These notes report only estimates from a machine-learned model of what the named methods would give, not calculations or measurements. Some random noise has been added.

Checked the ML-HSE06 cluster binding energy (isolated neutral vacancy and dopants minus the neutral cluster) for the vacancy-centred Se2Sb2V cluster in Ge (Fd-3m) and got 7.6 eV.
For a system consisting of the nearest-neighbour pair of a single Al interstitial and one Al atom in an interstitial position in SiGe (F-43m), the ML-HSE06 pair binding energy (neutral charge states, negative if unbound) is 1.3 eV.
For one Ni atom in place of a host Ge atom immediately neighbouring a single H interstitial in Ge (Fd-3m) (remark: all defects neutral), the defect-defect binding energy at the ML-HSE06 level of theory is 1.6 eV.
With exchange and correlation described by ML-HSE06, the neutral-interstitial binding energy for Ta at an interstitial site held at the Si2V complex in Ge is 3.84 eV.
According to ML-HSE06, the defect-pair binding energy for a defect pair in Ge (Fd-3m) with Mg on a host lattice site next to a single F atom replacing Ge (remark: all defects neutral) equals 2.8 eV.
If ML-HSE06 is used for the first-neighbour pair formed by a single P atom replacing Si and a single vanadium atom replacing Ge in SiGe, the resulting neutral-pair binding energy is about 1.3 eV.
The ML-HSE06 value of the pair dissociation energy (energy needed to split the neutral pair into isolated neutral defects) for the 1NN complex of one Sc atom in an interstitial position with a single Ag atom replacing Si in silicon is 2.2 eV.
With the ML-HSE06 functional, the association energy (energy released on pairing, with all species neutral) for Au at an interstitial site adjacent to Cl at an interstitial site in germanium works out to 1.2 eV.
At the ML-HSE06 level, the pair binding energy for the 1NN complex of As occupying one Si site with In on the Ge sublattice in SiGe (F-43m) (remark: all defects neutral) is 1.60 eV.
For the interstitial binding energy (relative to the existing neutral cluster and a distant neutral interstitial, positive if bound) for interstitial vanadium attached to a vacancy whose nearest neighbours include two P in silicon, the ML-HSE06 value is 2.8 eV.
Next is the nearest-neighbour configuration of an interstitial Ru atom and the Co_i defect in germanium, where ML-HSE06 puts the binding energy (separated minus paired, all defects neutral) at 0.81 eV.
If you need the trap binding energy (last interstitial only, all species neutral, positive if trapped) for a single N interstitial bound to the SeV cluster in silicon, ML-HSE06 gives 4.3 eV.
The ML-HSE06 functional places the interstitial trapping energy for one Zr atom in an interstitial position bound to a cluster of two Ge substituted next to a vacancy in silicon (remark: all defects neutral) at 3.4 eV.
ML-HSE06 | substitutional Na on the Si site paired with interstitial Pd at nearest-neighbour distance in silicon | pair stabilization energy (energy saved by combining two neutral defects into a neutral complex) | 3.06 eV
The ML-HSE06 complex binding energy (sum of the two neutral formation energies minus that of the neutral pair) for silicon with Na substituting for Si sitting right next to one Ti atom in an interstitial position is 2.81 eV.
For a system consisting of a substitutional Mn atom and Ag occupying one Si site on neighbouring sites in silicon (remark: all defects neutral), the ML-HSE06 binding energy is 0.5 eV.
